Learned estimates of DFT results for materials that may not exist (not first-principles results)

Calculations on Cu$_2$P$_2$O$_7$ (C2/m) with ML-DFT (r2SCAN) (remark: without LO-TO splitting) yield a top zone-centre optical mode of 1201 cm^-1.
Calculations on Te$_{0.61}$Ge$_{0.2}$Si$_{0.19}$ glass with ML-r²SCAN+rVV10 (remark: a learned potential made the glass) yield a mass density of 4.81 g/cm^3.
Calculations on a v$_\text{Hf}$ (q = 0) center in HfAl$_3$ (I4/mmm) (Hf-rich) with ML-DFT (r2SCAN) yield a defect formation energy of 2.90 eV.
Calculations on the (101) face of Ca$_2$SnSbAt (Cmcm) with ML-r²SCAN+rVV10 yield a surface energy per unit area of 0.48 J m-2.
With ML-r²SCAN with hybrid band edges, we obtain for the interface between a-Ge$_{0.7}$Zr$_{0.3}$O$_2$ and GaN (remark: a learned potential made the glass; this method failed a lab check) an electron injection barrier of 1.39 eV.
With ML-hybrid DFT (HSE06), we obtain for Al$_5$As$_3$S$_3$ (Pmm2) a high-frequency dielectric constant of 6.04.
With ML-r²SCAN+rVV10, we obtain for Co2BPSe6 (P21/m) a hole mass of 1.09 m_0.
Calculations on Co2Ta9Se6 (P-62m) with ML-DFT (r2SCAN) yield an ω$_p$ of 1.54 eV.
Calculations on single-layer Bi$_2$Se$_3$ supported on Mo (110) with ML-r²SCAN+rVV10 yield an unrelaxed W$_{sep}$ of 4.78 J m-2.
With ML-DFT (r2SCAN), we obtain for SrAuSi$_2$ (Cmcm) an E$_{form}$ of -0.51 eV atom⁻¹.
With ML-DFT (r2SCAN), we obtain for LiGeSeS (P2$_1$) a m$_e$* of 0.62 m_0.
With ML-DFT (r2SCAN), we obtain for Ca$_2$YW$_2$ (P4/mbm) an ω$_p$ of 2.78 eV.
Calculations on Na$_3$PO$_4$ (P$\bar{4}$2$_1$c) with ML-DFT (r2SCAN) yield a high-frequency dielectric constant of 2.26.
Calculations on the interface between a-Si$_{0.8}$Ta$_{0.2}$O$_{2.1}$ and Si with ML-r²SCAN with hybrid band edges (remark: a learned potential made the glass; this method failed a lab check) yield an electron injection barrier of 1.93 eV.
Calculations on amorphous As64Al24Y12 oxide with ML-hybrid DFT (HSE06) (remark: a learned potential made the glass) yield an estimated E$_g$ including tail states of 4.75 eV.
With ML-DFT (r2SCAN), we obtain for the (120) surface of Sr4Bi6O13 (Amm2) (from the bulk band edges) an ionisation energy of 4.82 eV.